Neural-network predictions for known or invented materials:

At the ML-r2SCAN meta-GGA level, Au in Cu at 550 K shows a free energy of solute segregation to grain boundaries of -0.33 eV. According to ML-r2SCAN with HSE06's shift, glassy Si₃₈.₉₉La₀.₈O₂₂.₂₈N₃₇.₉₃ (remark: a learned potential made the glass; this method failed a lab check) has a predicted optical band gap E_g from the Tauc plot of 4.92 eV. According to ML-r2SCAN+rVV10, a Pt₃Sn(111) contact to 1L ZrS₂ has an unrelaxed interfacial cleavage energy of 1.05 J/m². At the ML-r2SCAN meta-GGA level, AlIn₂ [P2/m] (remark: without LO-TO splitting) shows a highest-frequency Γ mode without LO–TO splitting of 239 1/cm. At the ML-r2SCAN meta-GGA level, CsBaScTiO₆ [R3̄m] shows an average electron effective mass of 1.77 mₑ. According to ML-r2SCAN with hybrid band edges, amorphous Ti0.6Zr0.4O2 on GaAs (remark: a learned potential made the glass; this method failed a lab check) has a conduction-edge offset (Ti₀.₆Zr₀.₄O₂ minus GaAs) of 0.82 eV. At the ML-r2SCAN+D3 level, glassy gallium-germanium-tellurium-sulfur (28 at.% Ga, 24 at.% Ge, 19 at.% Te and 29 at.% S) (remark: a learned potential made the glass) shows a predicted E_g (without band tails) of 1.54 eV. According to ML-r2SCAN+rVV10 with HSE06 band edges, a film of Al(111) (Fm3̄m) on Li₃PO₄(100) (Pnma) (remark: this method failed a lab check) has a Φ_Bn of 3.19 eV. According to ML-r2SCAN meta-GGA, Mg₈Pd₂Pt [Immm] has a predicted energy band gap of 0.00 eV. At the ML-r2SCAN meta-GGA level, the In₃Rh/SiO₂ interface (remark: a learned potential made the glass; this method failed a lab check) shows an effective work function of 4.05 eV. At the ML-HSE06 hybrid DFT level, Sr₂BGe₃O₅N₃ [R3] shows a predicted energy band gap of 4.85 eV. According to ML-r2SCAN meta-GGA, Hf₄Ta₃ (213̄0) [P6/mmm] has a surface energy of 2.16 J/m².